Estimated by a model fitted to DFT

Mo₃Si(110) covered by MgCu₂(110) by estimated r2SCAN+rVV10 → ideal work of separation 4.78 J/m²